Q: What does ML-DFT (r2SCAN) give for the (010) surface of Cu1 Sn3 Sr2 [#8]?
A: The surface energy is 0.66 J/m2.